Predictions of a model fitted to DFT:

With ML-r²SCAN+rVV10 with HSE06 band edges, we obtain for a Ta2Te3(20-1) (C2/m)/HfO2(001) (P4_2/nmc) Schottky contact (remark: this method failed a lab check) a Schottky barrier to the conduction band of 2.43 eV.
With ML-r²SCAN+rVV10 with HSE06 band edges, we obtain for Pm-3m YAg(110) on P-3m1 Sm2O2S(0001) (remark: this method failed a lab check; 4f levels left out) a Schottky barrier to the conduction band of 0.63 eV.
Calculations on a LaZn(111) (Pm-3m)/4H SiC(10-10) Schottky contact with ML-r²SCAN+rVV10 with HSE06 band edges (remark: this method failed a lab check) yield a Schottky barrier to the conduction band of 1.78 eV.
Calculations on a Co2FeSi(110) (Fm-3m)/InOF(011) (Fddd) Schottky contact with ML-r²SCAN+rVV10 with HSE06 band edges (remark: this method failed a lab check) yield a Schottky barrier to the conduction band of -0.02 eV.
Calculations on Fd-3m YRh2(100) on R3m InSe(0001) with ML-r²SCAN+rVV10 with HSE06 band edges (remark: this method failed a lab check) yield a Schottky barrier to the conduction band of 0.62 eV.
Calculations on a HoHg(100) (Pm-3m)/Sr4As2O(101) (I4/mmm) Schottky contact, coincidence cell 2 with ML-r²SCAN+rVV10 with HSE06 band edges (remark: this method failed a lab check; 4f levels left out) yield a Schottky barrier to the conduction band of 0.03 eV.
With ML-r²SCAN+rVV10 with HSE06 band edges, we obtain for Fm-3m HoAs(100) on Fm-3m PbSe(111) (remark: this method failed a lab check; 4f levels left out) a Schottky barrier to the conduction band of 0.12 eV.
Calculations on a Co2MnSi(111) (Fm-3m)/HfS3(001) (P2_1/m) Schottky contact with ML-r²SCAN+rVV10 with HSE06 band edges (remark: this method failed a lab check) yield a Schottky barrier to the conduction band of 0.18 eV.
Calculations on a Sb(0001) (R-3m)/OsP2(101) (Pnnm) Schottky contact with ML-r²SCAN+rVV10 with HSE06 band edges (remark: this method failed a lab check) yield a Schottky barrier to the conduction band of 0.71 eV.
Calculations on a NbN(100) (Fm-3m)/As2O5(100) (P2_12_12_1) Schottky contact with ML-r²SCAN+rVV10 with HSE06 band edges (remark: this method failed a lab check) yield a Schottky barrier to the conduction band of 0.15 eV.
Calculations on a BaAg5(10-10) (P6/mmm)/YScO3(110) (Pnma) Schottky contact with ML-r²SCAN+rVV10 with HSE06 band edges (remark: this method failed a lab check) yield a Schottky barrier to the conduction band of 2.67 eV.
With ML-r²SCAN+rVV10 with HSE06 band edges, we obtain for a Sn(110) (I4_1/amd)/ZrO2(001) (P4_2/nmc) Schottky contact (remark: this method failed a lab check) a Schottky barrier to the conduction band of 1.28 eV.
Calculations on a Pb(110) (Fm-3m)/Te2SO7(010) (Pmn2_1) Schottky contact with ML-r²SCAN+rVV10 with HSE06 band edges (remark: this method failed a lab check) yield a Schottky barrier to the conduction band of 0.53 eV.
With ML-r²SCAN+rVV10 with HSE06 band edges, we obtain for a Li(111) (Im-3m)/LaInO3(100) (Pnma) Schottky contact (remark: this method failed a lab check) a Schottky barrier to the conduction band of 0.55 eV.
Calculations on a TaO2(110) (P4_2/mnm)/MgSiAs2(110) (I-42d) Schottky contact with ML-r²SCAN+rVV10 with HSE06 band edges (remark: this method failed a lab check) yield a Schottky barrier to the conduction band of 0.88 eV.
With ML-r²SCAN+rVV10 with HSE06 band edges, we obtain for a MnPt(001) (P4/mmm)/La2O2Te(103) (I4/mmm) Schottky contact (remark: this method failed a lab check) a Schottky barrier to the conduction band of 1.31 eV.
With ML-r²SCAN+rVV10 with HSE06 band edges, we obtain for I4/mmm Y2BiO2(001) on P42/nmc HfO2(001) (remark: this method failed a lab check) a Schottky barrier to the conduction band of 1.21 eV.
Calculations on Fd-3m TiW(100) [bcc (100)] on P63mc CdSe(10-10) with ML-r²SCAN+rVV10 with HSE06 band edges (remark: this method failed a lab check) yield a Schottky barrier to the conduction band of -0.12 eV.
Calculations on a Fe2B(211) (I4/mcm)/ScPdSb(110) (F-43m) Schottky contact with ML-r²SCAN+rVV10 with HSE06 band edges (remark: this method failed a lab check) yield a Schottky barrier to the conduction band of 0.35 eV.
Calculations on a MgAu(111) (Pm-3m)/ZnSiO3(100) (C2/c) Schottky contact with ML-r²SCAN+rVV10 with HSE06 band edges (remark: this method failed a lab check) yield a Schottky barrier to the conduction band of 1.07 eV.
With ML-r²SCAN+rVV10 with HSE06 band edges, we obtain for Pm-3m FeCo(110) on I-42d ZnSnP2(110) (remark: this method failed a lab check) a Schottky barrier to the conduction band of 0.66 eV.
With ML-r²SCAN+rVV10 with HSE06 band edges, we obtain for Pm-3m ThRh3(100) on Fddd RuGa2(001), fit 2 (remark: this method failed a lab check) a Schottky barrier to the conduction band of 0.86 eV.
Calculations on a Sb(0001) (R-3m)/BaNiO3(11-20) (P6_3/mmc) Schottky contact with ML-r²SCAN+rVV10 with HSE06 band edges (remark: this method failed a lab check) yield a Schottky barrier to the conduction band of 0.43 eV.
With ML-r²SCAN+rVV10 with HSE06 band edges, we obtain for Fm-3m Co2MnSn(111) on I213 Hg3S2Cl2(100) (remark: this method failed a lab check) a Schottky barrier to the conduction band of 0.59 eV.